Machine-learning estimates, not calculations

ML-r2SCAN gives Feᵢ migration in HfO₂ (space group P2₁/c, monoclinic) (monoclinic, +3 charge state) a migration barrier of 3.29 eV.